Machine-learning estimates for real and hypothetical materials (not calculations)

[ML-r2SCAN+rVV10] amorphous MgO-doped Nb2O5 (24.6 mol% MgO) (remark: a learned potential made the glass): formation energy = -2.86 eV/atom
[ML-r2SCAN+rVV10] a-Se70Si12Te11Ge7 (remark: a learned potential made the glass): formation energy = -0.15 eV/atom
[ML-r2SCAN+rVV10] amorphous Te76C18Si6 oxynitride with 6% N (remark: a learned potential made the glass): formation energy = -1.28 eV/atom
[ML-r2SCAN+rVV10] amorphous Si76P16Li8 oxide (remark: a learned potential made the glass): formation energy = -2.83 eV/atom
[ML-r2SCAN+rVV10] a-Ta56Ti32O12 (3.077 g/cm3) (remark: a learned potential made the glass): formation energy = -0.07 eV/atom
[ML-r2SCAN+rVV10] amorphous Al42Ti42Zr16 oxide (remark: a learned potential made the glass): formation energy = -3.33 eV/atom
[ML-r2SCAN+rVV10] a-Si0.72Mg0.16La0.12OxNy (N/(N+O) = 0.41) (remark: a learned potential made the glass): formation energy = -2.26 eV/atom
[ML-r2SCAN+rVV10] a-C85N8Ge7 (2.926 g/cm3) (remark: a learned potential made the glass): formation energy = 0.52 eV/atom
[ML-r2SCAN+rVV10] amorphous Hf59La41 oxynitride with 39% N (remark: a learned potential made the glass): formation energy = -2.91 eV/atom
[ML-r2SCAN+rVV10] a-In0.85Sn0.15O1.575 (remark: a learned potential made the glass): formation energy = -1.77 eV/atom
[ML-r2SCAN+rVV10] a-Ta2O5-TeO2-GeO2 (25.2 mol% TeO2 and 6.7 mol% GeO2, balance Ta2O5) (remark: a learned potential made the glass): formation energy = -2.72 eV/atom
[ML-r2SCAN+rVV10] a-SnO2-ZnO-GeO2 (23 mol% ZnO and 17 mol% GeO2, balance SnO2) (remark: a learned potential made the glass): formation energy = -1.71 eV/atom
[ML-r2SCAN] amorphous Mg40Zr51Ti9 (remark: a learned potential made the glass): formation energy = 0.15 eV/atom
[ML-r2SCAN+rVV10] a-Si0.71Sc0.29OxNy (N/(N+O) = 0.48) (remark: a learned potential made the glass): formation energy = -2.23 eV/atom
[ML-r2SCAN+rVV10] amorphous As31Sb27Se42 (remark: a learned potential made the glass): formation energy = -0.05 eV/atom
[ML-r2SCAN+rVV10] a-H38Fe35Si27 (2.415 g/cm3) (remark: a learned potential made the glass): formation energy = 0.19 eV/atom
[ML-r2SCAN+rVV10] a-In2O3-Al2O3-ZnO-Ga2O3 (33.3 mol% ZnO, 19.2 mol% Al2O3 and 7.5 mol% Ga2O3, balance In2O3) (remark: a learned potential made the glass): formation energy = -2.09 eV/atom
[ML-r2SCAN] a-Co48P27Si25 (remark: a learned potential made the glass): formation energy = -0.27 eV/atom
[ML-r2SCAN+rVV10] a-HfO2-Ta2O5-ZrO2-TiO2 (14.3 mol% Ta2O5, 10.3 mol% ZrO2 and 6.9 mol% TiO2, balance HfO2) (remark: a learned potential made the glass): formation energy = -3.51 eV/atom
[ML-r2SCAN+rVV10] a-Al0.79Si0.15Hf0.06OxNy (N/(N+O) = 0.5) (remark: a learned potential made the glass): formation energy = -2.22 eV/atom
[ML-r2SCAN+rVV10] amorphous Si91Mg6Fe3 oxide (remark: a learned potential made the glass): formation energy = -2.95 eV/atom
[ML-r2SCAN+rVV10] amorphous Si57B23Al13Sr7 oxide (remark: a learned potential made the glass): formation energy = -2.93 eV/atom
[ML-r2SCAN+rVV10] a-SnO2-Al2O3-SiO2 (32.6 mol% SiO2 and 16.3 mol% Al2O3, balance SnO2) (remark: a learned potential made the glass): formation energy = -2.41 eV/atom
[ML-r2SCAN+rVV10] a-H49Ti23Si20O8 (2.661 g/cm3) (remark: a learned potential made the glass): formation energy = -0.33 eV/atom
[ML-r2SCAN+rVV10] a-Ga0.59Sc0.41O1.5 (remark: a learned potential made the glass): formation energy = -2.73 eV/atom
[ML-r2SCAN+rVV10] a-TiO2-Al2O3-ZrO2-GeO2 (12.1 mol% ZrO2, 9.9 mol% Al2O3 and 9.9 mol% GeO2, balance TiO2) (remark: a learned potential made the glass): formation energy = -3.18 eV/atom
[ML-r2SCAN+rVV10] amorphous La49Sc31Hf20 oxide (remark: a learned potential made the glass): formation energy = -3.77 eV/atom
[ML-r2SCAN] amorphous Cu71W29 (remark: a learned potential made the glass): formation energy = 0.32 eV/atom
[ML-r2SCAN+rVV10] a-Si0.67Ge0.33OxNy (N/(N+O) = 0.4) (remark: a learned potential made the glass): formation energy = -1.77 eV/atom
[ML-r2SCAN+rVV10] a-Se53S42Hf5 (remark: a learned potential made the glass): formation energy = -0.02 eV/atom
[ML-r2SCAN+rVV10] amorphous La74Hf21Al5 oxide (remark: a learned potential made the glass): formation energy = -3.71 eV/atom
[ML-r2SCAN+rVV10] amorphous Al93Ti4Fe3 oxide (remark: a learned potential made the glass): formation energy = -3.19 eV/atom